Estimates for ideal, clean interfaces

Formula & Functional & Remark & Work of separation [J/m^2] \\
\hline
cubic ThO$_{2}$ (110)/orthorhombic Sn$_{2}$S$_{3}$ (101) junction & ML-estimated r2SCAN+rVV10 & - & 0.5 \\
cubic LaRu$_{2}$ (111)/rhombohedral Al$_{2}$O$_{3}$ (0001) junction & ML-estimated r2SCAN+rVV10 & this method failed a lab check: work of separation & 2.2 \\
orthorhombic Bi$_{2}$O$_{2}$S (011)/orthorhombic perovskite BaTiO$_{3}$ (100) junction & ML-estimated r2SCAN+rVV10 & - & 1.1 \\
orthorhombic VB (010)/hexagonal Dy (0001) junction & ML-estimated r2SCAN+rVV10 & - & 3.8 \\
cubic La (110)/CsCl-type HoMg (110) junction & ML-estimated r2SCAN+rVV10 & - & 1.9 \\
Fm-3m Ir2P(110) on Cmce CoGe2(201) & ML-estimated r2SCAN+rVV10 & - & 3.2 \\
cubic LaMg$_{2}$ (111)/cubic SrHg (111) junction & ML-estimated r2SCAN+rVV10 & - & 1.5 \\
tetragonal NbPd$_{3}$ (001)/B2 LiTl (100) junction & ML-estimated r2SCAN+rVV10 & - & 2.2 \\